Estimates, from a fitted model

# ML-estimated total thermal conductivity [W/(m K)]; ML-estimated melting point [K]; ML-estimated polycrystalline bulk modulus [GPa]
Nd2Ge2O7 2.21 1739 133
ScGaO3 11.5 2205 197
Co3Si2O6 (P-31c) 4.01 1664 141
MgSnAs2 5.6 1051 54
KRb2I3 (R-3) 1.29 849 11.4
Li0.43Ag0.57InSe2 1.14 1132 40.3
SrLiGeS4 1.44 1155 34.6
YbZn2S2 (P-3m1) 2.34 1564 67
Pr2P7Ru12 12.2 1976 205
Bi3Al5O12 5.4 1682 121
CsCd0.8Hg0.2Sb 0.71 930 21.4
KNd0.94La0.06Se2 2.19 1652 36.6
Rb3TlAu2I7Cl3 0.326 616 14.1
Sr5Na2InSb5 0.89 1298 32.5
Hf0.6Ti0.4S2 4.22 1479 39.4
Ca4SmBi3O10 1.25 1535 68